At the ML model of the study of adsorption in HSE06 (starting from r²SCAN+rVV10's structures) level, the (130) surface plane of Cu2FeS3 [Imm2] shows a HSE06 adsorption energy of CO of -0.55 eV.

According to ML-RPBE, the (111) surface plane of HfW3N4 [Pm-3m] has an O adsorption energy (RPBE) of -0.89 eV.

At the ML-RPBE level, the (10-10) surface plane of Ba18Mg4In8Ga [P-3m1] shows a N adsorption energy (RPBE) of -0.61 eV.

At the ML-DFT (r2SCAN) level, the (210) surface of Pd2Ge [Pnma] shows an E_ads(H) from r2SCAN of -0.41 eV.

At the ML-DFT (r2SCAN) level, the (011) surface of La2Pd5Zn5 [Pmmm] shows an E_ads(H) from r2SCAN of -0.60 eV.

At the ML-RPBE level, the (01-12) surface plane of Sc9Bi4Sb2S11 [P-3m1] shows a RPBE adsorption energy of OH of -1.01 eV.

At the ML-DFT (r2SCAN) level, the (210) surface plane of CaIn2As2 [P2/m] shows a ΔE_ads(NH3) at the r²SCAN level of -0.86 eV.

According to an ML model of the study of adsorption in HSE06 (starting from r²SCAN+rVV10's structures), the (22-1) surface plane of CdAlGeAs3 [Cc] has a HSE06-calculated sulfur adsorption energy ΔE_S of -0.22 eV.

At the ML-RPBE level, the (11-20) surface plane of ordered Mg0.8Cd0.2O [P3m1] shows a H adsorption energy (RPBE) of -0.21 eV.

At the ML model of the study of adsorption in HSE06+D4 (starting from r²SCAN+rVV10's structures) level, the (20-1) surface of Sc5Al7 [C2/m] shows an E_ads(S) from HSE06+D4 of -2.97 eV.

At the ML-DFT (r2SCAN) level, the (122) surface plane of AlInRe3Ni3O2 [Pmm2] shows an E_ads(H) from r2SCAN of -0.84 eV.

At the ML-RPBE level, the (101) surface plane of In2SiO3 [Pnma] shows a H adsorption energy (RPBE) of 0.39 eV.